Surrogate-model predictions

α-quartz SiO2 (P3221), interstitial Cu next to interstitial Li / estimated HSE06 (remark: shallow levels aren't counted) / (2+/0) level relative to the valence band maximum 4.38 eV
monoclinic ZrO2 (P21/c), Si on O's site next to Ti on Zr's site / ML-estimated HSE06 / pair binding energy (positive = bound) for Si_O^{2-} + Ti_Zr^{0} → (Si_O-Ti_Zr)^{2-} 1.03 eV